Neural-network predictions for known or invented materials.

Sc3Al3C2Se5 (P6_3/mmc)
functional: ML-HSE06 hybrid DFT
ε∞: 7.59

PtI (Pc)
functional: ML-r2SCAN meta-GGA
ε∞: 13.9

CaY2O4 (Cmcm)
functional: ML-r2SCAN meta-GGA
ε∞: 3.86

AsP3O10 (P-4m2)
functional: ML-r2SCAN meta-GGA
r2SCAN electronic dielectric constant: 2.74

SrTiO3 (P-1)
functional: ML-r2SCAN meta-GGA
ε∞: 3.32

CaMn2O4 (I4_1/amd)
functional: ML-r2SCAN+U and HSE06
ε∞: 4.06

La2AgScSe5 (Immm)
functional: ML-r2SCAN meta-GGA
r2SCAN electronic dielectric constant: 9.2

Th2Cd15Te12Se8 (Cmmm)
functional: ML-HSE06 hybrid DFT
ε∞: 7.56

CaB2C6 (Fmm2)
functional: ML-r2SCAN meta-GGA
ε∞: 10.8

YInPo3 (R3m)
functional: ML-r2SCAN meta-GGA
r2SCAN electronic dielectric constant: 11.8

Ra2Ti11O24 (P1)
functional: ML-HSE06 hybrid DFT
ε∞: 4.75

NaSc2SbSe5 (P1)
functional: ML-r2SCAN meta-GGA
ε∞: 8.7